Properties predicted by machine learning for materials that may not exist (not simulated directly)

Task: estimate the ML-r2SCAN+rVV10 result for Bi₅Ca₁₀La₆Sn₃ in Pm3̄m.
Answer: reflectivity at 450 nm 42 %

Task: estimate the ML-r2SCAN meta-GGA result for AlHf₅Zn₆ in Cmmm.
Answer: reflectivity at 450 nm 53 %

Q: What does ML-r2SCAN meta-GGA give for Ag₂AlBaTi in I4₁/amd?
A: The reflectivity at 450 nm is 48 %.

Q: What does ML-r2SCAN meta-GGA give for Al₆Ca₁₂Ge₉Sc₅ in R3̄?
A: The reflectivity at 450 nm is 47 %.

Task: estimate the ML-r2SCAN meta-GGA result for Cu2B3As7Rh21 in P-3m1.
Answer: reflectivity at 450 nm 51 %

Task: estimate the ML-r2SCAN meta-GGA result for TaTiV₄ in Cmmm.
Answer: reflectivity at 450 nm 53 %

Q: What does ML-r2SCAN+U give for BaHg₂O₆Pr in P4/mmm?
A: The reflectivity at 450 nm is 13 %.

Task: estimate the ML-r2SCAN meta-GGA result for PTaTi₃ in Cmcm.
Answer: reflectivity at 450 nm 51 %

Q: What does ML-r2SCAN meta-GGA give for CaCu3 in Cm?
A: The reflectivity at 450 nm is 54 %.

Q: What does ML-r2SCAN meta-GGA give for Al₂PrS₃ in P6/mmm?
A: The reflectivity at 450 nm is 19 %.

Task: estimate the ML-r2SCAN+rVV10 result for La₄Sb₂Se in I4/mmm.
Answer: reflectivity at 450 nm 34 %

Task: estimate the ML-r2SCAN meta-GGA result for ScSi₂Zr in Amm2.
Answer: reflectivity at 450 nm 45 %

Task: estimate the ML-r2SCAN meta-GGA result for Ge₁₁MgPd₆Pt₄ in Cmcm.
Answer: reflectivity at 450 nm 54 %

Q: What does ML-r2SCAN meta-GGA give for GeNi₆Sr in P4/mmm?
A: The reflectivity at 450 nm is 55 %.

Q: What does ML-r2SCAN meta-GGA give for CaNi2Ga2 in C2/m?
A: The reflectivity at 450 nm is 48 %.

Q: What does ML-r2SCAN meta-GGA give for Ge₂PtZr₆ in P6̄2m?
A: The reflectivity at 450 nm is 48 %.